Ga5As3S3 (space group Cm) was studied in ML-r2SCAN+rVV10, where its elastic shear modulus equals 35.1 GPa. rhombohedral Zr₅Ga₂C₃ (space group R3̄m, No. 166) was studied in ML-r²SCAN, where its elastic shear modulus equals 105 GPa. Within ML-r²SCAN, hexagonal Hf₂V₄W₃C₉ (space group P6̄m2, No. 187) is found to have an elastic shear modulus of 220 GPa. triclinic CsMn₅Mg₃B₂₁F₆ (space group P1̄, No. 2) was studied in ML-r2SCAN+rVV10, where its elastic shear modulus equals 58 GPa. Within ML-r²SCAN, GeMo2Pd4Rh (space group Amm2) is found to have an elastic shear modulus of 78 GPa. Li13BaScZr6N14 (space group P-1) was studied in ML-r²SCAN, where its elastic shear modulus equals 95 GPa. Within ML-r2SCAN+rVV10, tetragonal Mn₂Ca₂P₂Se (space group I4/mmm, No. 139) is found to have an elastic shear modulus of 39.1 GPa. trigonal MgBe₂CdS₄ (space group P3̄1m, No. 162) was studied in ML-r²SCAN, where its elastic shear modulus equals 41.7 GPa. La3SmFe4O12 (space group Pm) was studied in ML-r2SCAN+U, where its elastic shear modulus equals 82 GPa. orthorhombic U₃CuScSe (space group Imm2, No. 44) was studied in ML-r2SCAN+rVV10, where its elastic shear modulus equals 45.6 GPa. Within ML-r²SCAN, orthorhombic LaYGa₃ (space group Cmcm, No. 63) is found to have an elastic shear modulus of 51 GPa. rhombohedral La₂Pd₃Ge (space group R3̄m, No. 166) was studied in ML-r²SCAN, where its elastic shear modulus equals 27.1 GPa.